# Properties predicted by machine learning for materials that may not exist (not first-principles results)

According to ML-DFT-r2SCAN, BaReO4 [R3] (at 300 K) has an isotopically pure lattice thermal conductivity of 1.3 W/(m K).

At the ML-DFT-r2SCAN level, PbSbF5 [Pbcm] (at 300 K) shows an isotopically pure lattice thermal conductivity of 0.8 W/(m K).

At the ML-r2SCAN+rVV10 level, CuIn₃As₂S₂ [P4̄m2, tetragonal] shows a mean lattice thermal conductivity with one isotope of each element at 300 K by the Boltzmann equation in r2SCAN of 7 W/(m K).

According to ML-DFT-r2SCAN, AlNOF4 [P21] (at 300 K) has an isotopically pure lattice thermal conductivity of 3 W/(m K).

At the ML-r2SCAN+rVV10 level, MgCoSe₂ [P2₁/c, monoclinic] (T = 300 K) shows an isotopically pure lattice thermal conductivity of 5 W/(m K).

According to ML-DFT-r2SCAN, Ca₂Sc₃CrTe₈ [R3̄, rhombohedral] (T = 300 K) has an isotopically pure lattice thermal conductivity of 2.0 W/(m K).

At the ML-DFT-r2SCAN level, C16H8O10V2 [I4122] (at 300 K) shows an isotopically pure lattice thermal conductivity of 2.4 W/(m K).

According to ML-r2SCAN+rVV10, CsLaP2S6 [I4mm] (temperature: 300) has a mean lattice thermal conductivity with one isotope of each element at 300 K by the Boltzmann equation in r2SCAN of 0.8 W/(m K).

According to ML-r2SCAN+rVV10, La₁₀Sb₃P₂N₅ [Pnma, orthorhombic] has a mean lattice thermal conductivity with one isotope of each element at 300 K by the Boltzmann equation in r2SCAN of 2.0 W/(m K).

At the ML-r2SCAN+rVV10 level, AgHg₂GaS₄ [I4̄2m, tetragonal] (temperature: 300) shows a mean lattice thermal conductivity with one isotope of each element at 300 K by the Boltzmann equation in r2SCAN of 0.4 W/(m K).

According to ML-r2SCAN+U, MgNiF₆ [R3̄, rhombohedral] (T = 300 K) has an isotopically pure lattice thermal conductivity of 10 W/(m K).

According to ML-r2SCAN+U, Ba₂LaO₄ [P2₁/c, monoclinic] (T = 300 K) has an isotopically pure lattice thermal conductivity of 1.3 W/(m K).

At the ML-DFT-r2SCAN level, RbNaCa₃As₄ [P1, triclinic] (T = 300 K) shows an isotopically pure lattice thermal conductivity of 1.4 W/(m K).

According to ML-DFT-r2SCAN, Y₂S₃ [Pnma, orthorhombic] (T = 300 K) has an isotopically pure lattice thermal conductivity of 3.2 W/(m K).

At the ML-DFT-r2SCAN level, SnSi3O8 [Cm] (at 300 K) shows an isotopically pure lattice thermal conductivity of 3.2 W/(m K).

At the ML-DFT-r2SCAN level, UGeTe4 [C2] shows a mean lattice thermal conductivity with one isotope of each element at 300 K by the Boltzmann equation in r2SCAN of 1.3 W/(m K).

At the ML-DFT-r2SCAN level, Cs3Ag(PO4)2 [P63mc] (at 300 K) shows an isotopically pure lattice thermal conductivity of 0.8 W/(m K).

According to ML-r2SCAN+U, ZnGa₂SiO₆ [P4̄m2, tetragonal] (T = 300 K) has an isotopically pure lattice thermal conductivity of 15 W/(m K).

According to ML-DFT-r2SCAN, ZnBe₂O₃ [Cmc2₁, orthorhombic] (temperature: 300) has a mean lattice thermal conductivity with one isotope of each element at 300 K by the Boltzmann equation in r2SCAN of 32 W/(m K).

According to ML-DFT-r2SCAN, CaCu₃V₂O₈At₂ [Ibam, orthorhombic] (T = 300 K) has an isotopically pure lattice thermal conductivity of 1.9 W/(m K).

According to ML-DFT-r2SCAN, Sc₃GaP₈Se₁₆ [R3, rhombohedral] has a mean lattice thermal conductivity with one isotope of each element at 300 K by the Boltzmann equation in r2SCAN of 0.6 W/(m K).

According to ML-r2SCAN+rVV10, LiBiS₂ [F4̄3m, cubic] (T = 300 K) has an isotopically pure lattice thermal conductivity of 1.8 W/(m K).

According to ML-DFT-r2SCAN, CoGa(BO₃)₂ [R3̄, rhombohedral] (T = 300 K) has an isotopically pure lattice thermal conductivity of 30 W/(m K).

At the ML-DFT-r2SCAN level, BaNi₂S₄ [P2₁/m, monoclinic] shows a mean lattice thermal conductivity with one isotope of each element at 300 K by the Boltzmann equation in r2SCAN of 4 W/(m K).

According to ML-DFT-r2SCAN, MgCdO₂ [P4/mmm, tetragonal] has a mean lattice thermal conductivity with one isotope of each element at 300 K by the Boltzmann equation in r2SCAN of 8 W/(m K).

At the ML-r2SCAN+rVV10 level, NaVP₂Se₆ [R32, rhombohedral] (T = 300 K) shows an isotopically pure lattice thermal conductivity of 0.9 W/(m K).

According to ML-r2SCAN+rVV10, GeTeS [I2₁2₁2₁, orthorhombic] has a mean lattice thermal conductivity with one isotope of each element at 300 K by the Boltzmann equation in r2SCAN of 2.2 W/(m K).

At the ML-DFT-r2SCAN level, YN [Fm3̄m, cubic] (T = 300 K) shows an isotopically pure lattice thermal conductivity of 21 W/(m K).

According to ML-DFT-r2SCAN, Ca4Zn5F18 [R32] (at 300 K) has an isotopically pure lattice thermal conductivity of 1.6 W/(m K).

According to ML-r2SCAN+rVV10, Sr₂Ag₂ThSe₅ [C2/m, monoclinic] has a mean lattice thermal conductivity with one isotope of each element at 300 K by the Boltzmann equation in r2SCAN of 0.9 W/(m K).

At the ML-DFT-r2SCAN level, SbO(PO4) [C2/c] (at 300 K) shows an isotopically pure lattice thermal conductivity of 7 W/(m K).

According to ML-DFT-r2SCAN, ZrBrNO₇ [P1̄, triclinic] (temperature: 300) has a mean lattice thermal conductivity with one isotope of each element at 300 K by the Boltzmann equation in r2SCAN of 1.0 W/(m K).